Machine-learning estimates for real and hypothetical materials (not simulated directly)

Pm-3m PrCd(110) with a P3121 AlPO4(10-10) overlayer | ML-r2SCAN+rVV10 (remark: this method failed a lab check) | work per unit area to separate the interface into two free surfaces: 1.3 J/m^2
Pcca BiGaO3(100) with a Cmc21 Zn2PN3(100) overlayer, fit 2 | ML-r2SCAN+rVV10 (remark: this method failed a lab check) | work per unit area to separate the interface into two free surfaces: 1.7 J/m^2
I-4 Cu2ZnGeTe4(001) with a Pnma Bi2S3(100) overlayer | ML-r2SCAN+rVV10 (remark: this method failed a lab check) | work per unit area to separate the interface into two free surfaces: 0.4 J/m^2
Pm-3m NbIr3(100) with a P-6m2 NbN(10-12) overlayer | ML-r2SCAN+rVV10 (remark: this method failed a lab check) | work per unit area to separate the interface into two free surfaces: 5.5 J/m^2
C2 Ni5Ge3(110) with a Cc Cu2SiS3(010) overlayer | ML-r2SCAN+rVV10 (remark: this method failed a lab check) | work per unit area to separate the interface into two free surfaces: 1.6 J/m^2
Fm-3m PbSe(111) with a Fm-3m NiSi2(111) overlayer | ML-r2SCAN+rVV10 (remark: this method failed a lab check) | work per unit area to separate the interface into two free surfaces: 0.5 J/m^2
I4/mcm CoSn2(110) with a Fd-3m LuIr2(111) overlayer | ML-r2SCAN+rVV10 (remark: this method failed a lab check) | work per unit area to separate the interface into two free surfaces: 3.3 J/m^2
P63/mmc BN(0001) with a P63/mmc Ti2GaC(0001) overlayer | ML-r2SCAN+rVV10 (remark: this method failed a lab check) | work per unit area to separate the interface into two free surfaces: 1.2 J/m^2
P42/ncm AuI(001) on Fd-3m MgRh2O4(110) | ML-r2SCAN+rVV10 (remark: this method failed a lab check) | work per unit area to separate the interface into two free surfaces: 0.7 J/m^2
I4/mmm Sr3Ti2O7(001) with a P42/mnm TaO2(100) overlayer | ML-r2SCAN+rVV10 (remark: this method failed a lab check) | work per unit area to separate the interface into two free surfaces: 0.5 J/m^2
I41md NbAs(001) with a R-3m RbHoO2(0001) overlayer | ML-r2SCAN+rVV10 (remark: this method failed a lab check) | work per unit area to separate the interface into two free surfaces: 0.4 J/m^2
Pmmn Ag3Sn(001) with a P63/mmc Os(0001) overlayer | ML-r2SCAN+rVV10 (remark: this method failed a lab check) | work per unit area to separate the interface into two free surfaces: 3.0 J/m^2